| Crystal | Symmetry | Case | Theory | Heat-carrier mean free path (median) [nm] |
|---|---|---|---|---|
| Rb4BeSb2 | R-3m | at 300 K | ML-r2SCAN+rVV10 | 12.8 |
| BaFe2(As2O7)2 | P-1 | at 300 K | ML-DFT-r2SCAN | 15.3 |
| Ba8Sc4Al4Se15S5 | Pc | at 300 K | ML-r2SCAN+rVV10 | 16.5 |
| InCu3O2(SeO3)2Cl | Pmmn | at 300 K | ML-DFT-r2SCAN | 4.0 |
| ScRuSbO6 | P42nm | at 300 K | ML-DFT-r2SCAN | 90 |
| GaAlBN3 | R3m | at 300 K | ML-DFT-r2SCAN | 185 |
| Rb2Mg(SeO3)2 | R-3m | at 300 K | ML-DFT-r2SCAN | 11.3 |
| Ag2FeBS4 | I-4 | at 300 K | ML-DFT-r2SCAN | 11.3 |
| CsScS2 | P63/mmc | at 300 K | ML-DFT-r2SCAN | 18.9 |
| FrCu2F8 | C2 | at 300 K | ML-DFT-r2SCAN | 7.5 |
| Y2CoTiS6 | P21/c | at 300 K | ML-r2SCAN+U | 17.5 |
| MgPt3(SeO4)6 | R3 | at 300 K | ML-DFT-r2SCAN | 19.7 |
| Sr4OI6 | P63mc | at 300 K | ML-r2SCAN+rVV10 | 14.8 |
| Bi2Ni2O5 | P21/c | at 300 K | ML-r2SCAN+U | 19.9 |
| CsTl2VSe4 | I-42m | at 300 K | ML-r2SCAN+rVV10 | 3.23 |
| NaLiMn2O8 | P-31m | at 300 K | ML-DFT-r2SCAN | 4.8 |
| Ga4V2O9 | P-3c1 | at 300 K | ML-r2SCAN+U | 29.0 |
| cadmium dichloride | P21/c | at 300 K | ML-DFT-r2SCAN | 11.3 |
| lithium hexafluorostannate | P42/mnm | at 300 K | ML-DFT-r2SCAN | 8.8 |
| CuIn2SnO6 | R3 | at 300 K | ML-r2SCAN+U | 49 |
| Al7S10 | R32 | at 300 K | ML-r2SCAN+rVV10 | 131 |
| Ga4TiO8 | C2/m | at 300 K | ML-DFT-r2SCAN | 29.3 |
| NbAlC2O8 | I-4 | at 300 K | ML-DFT-r2SCAN | 4.6 |
| Nd2CrO6 | C2/c | at 300 K | ML-DFT-r2SCAN | 9.8 |
| scandium(III) chromate | C2/c | at 300 K | ML-DFT-r2SCAN | 2.65 |
| Rb2ZrSb2Te6 | P-3 | at 300 K | ML-r2SCAN+rVV10 | 11.3 |
| Te2SO7 | Pmn21 | at 300 K | ML-r2SCAN+rVV10 | 15.5 |
| half-Heusler HfRhBi | - | at 300 K | ML-DFT-r2SCAN | 53 |
| V2O3Mg | Cmcm | at 300 K | ML-r2SCAN+U | 81 |
| Sr3GaCoH10 | Pbcm | at 300 K | ML-DFT-r2SCAN | 32.7 |
| YSb2GaO6 | P21/c | at 300 K | ML-DFT-r2SCAN | 33.8 |
| FeAlGeO5 | P21/c | at 300 K | ML-r2SCAN+U | 97 |